| compound | theory | remark | Young's modulus [GPa] |
|---|---|---|---|
| amorphous Al63Au28Ti9 | ML-r2SCAN | a learned potential made the glass; the modulus is about 15% above a fully relaxed glass's | 103 |